HoWB4 (holmium tungsten boride) [Pbam, no. 55] by ML-HSE06 hybrid DFT (remark: 4f levels left out) -> predicted bandgap energy 0.35 eV
Ra9Ca3SbAs4N3 [Cmce, no. 64] by ML-GW (G0W0@r²SCAN) -> predicted bandgap energy 1.30 eV
Sr6Ac2Zn3N8 (strontium actinium zinc nitride) [I4/mmm, no. 139] by ML-HSE06 hybrid DFT -> predicted bandgap energy 0.99 eV
SnSeTe [Pc, no. 7] by ML-DD-RSH-CAM with spin-orbit coupling -> predicted bandgap energy 1.40 eV
AuBr3 [C2/m] by ML-HSE06 hybrid DFT -> predicted bandgap energy 1.51 eV
Sr2Cu8Fe6O15 (strontium copper iron oxide) [C2, no. 5] by ML-HSE06 hybrid DFT -> predicted bandgap energy 2.51 eV
Ag2CdAlF6 [P-1] by ML-HSE06 hybrid DFT -> predicted bandgap energy 0.71 eV
Cs4AgAuBr2 (cesium silver gold bromide) [I4/mmm, no. 139] by ML-HSE06 hybrid DFT -> predicted bandgap energy 1.73 eV
BiGa24Al7N32 (bismuth gallium aluminum nitride) [P1, no. 1] by ML-DD-r²SCANH with spin-orbit coupling -> predicted bandgap energy 2.37 eV
ordered MnTe0.5S0.5 [R3m, no. 160] by ML-HSE06 hybrid DFT -> predicted bandgap energy 2.00 eV
Sr2Ag2SeSF2 [P4/nmm] by ML-HSE06 hybrid DFT -> predicted bandgap energy 2.07 eV
Li6Ho(BO3)3 [P21/c] by ML-HSE06 hybrid DFT (remark: 4f levels left out) -> predicted bandgap energy 6.69 eV
Ba7Fe7Se10S4 [Pm] by ML-HSE06 hybrid DFT -> predicted bandgap energy 1.87 eV
K3Y3Te2O12 [Ia-3d, no. 230] by ML-HSE06 hybrid DFT -> predicted bandgap energy 4.61 eV
Cs5OCl [C2/c] by ML-HSE06 hybrid DFT -> predicted bandgap energy 0.00 eV
LaCrSeO6 [P-31c, no. 163] by ML-HSE06 hybrid DFT -> predicted bandgap energy 3.96 eV
K2Se2O5 [P1, no. 1] by ML-HSE06 hybrid DFT -> predicted bandgap energy 4.91 eV
NaAgV2O4F4 [P2/c] by ML-HSE06 hybrid DFT -> predicted bandgap energy 3.13 eV
K2BaNb2O7 (potassium barium niobium oxide) [Fmm2, no. 42] by ML-HSE06 hybrid DFT -> predicted bandgap energy 3.44 eV
Mg12Ni8N10O5 [P21, no. 4] by ML-HSE06 hybrid DFT -> predicted bandgap energy 1.16 eV
H21C16SN7 [P-1, no. 2] by ML-HSE06 hybrid DFT -> predicted bandgap energy 3.49 eV
TlFeRhF9 (thallium iron rhodium fluoride) [P-3c1, no. 165] by ML-HSEsol -> predicted bandgap energy 2.52 eV
ordered Cs1.5K1.5Rb3AsCl11 [P2/m, no. 10] by ML-HSE06 hybrid DFT -> predicted bandgap energy 1.82 eV
Gd4Zr3O12 (gadolinium zirconium oxide) [P1, no. 1] by ML-DD-r²SCANH with spin-orbit coupling -> predicted bandgap energy 6.51 eV
Co3(CO3)2 [R-3c, no. 167] by ML-HSE06 hybrid DFT -> predicted bandgap energy 4.01 eV
ordered CaTe0.5Se0.5 [Pmc21, no. 26] by ML-HSE06 hybrid DFT -> predicted bandgap energy 2.75 eV
intermetallic RbPt3In5Ga [Pmmn, no. 59] by ML-HSE06 hybrid DFT -> predicted bandgap energy 0.00 eV
ZnCoSb4F24 [Ccce] by ML-HSE06 hybrid DFT -> predicted bandgap energy 4.17 eV
Ba24CuHf5O36 (barium copper hafnium oxide) [P-1, no. 2] by ML-HSE06 hybrid DFT -> predicted bandgap energy 1.65 eV
Cs2Ca(SeO4)2·6H2O [P21/c, no. 14] by ML-HSE06 hybrid DFT -> predicted bandgap energy 6.29 eV
C10H9BrO5 [P-1] by ML-HSE06 hybrid DFT -> predicted bandgap energy 3.61 eV
HoAsO4 [P2, no. 3] by ML-G0W0 with spin-orbit coupling (remark: 4f levels left out) -> predicted bandgap energy 6.71 eV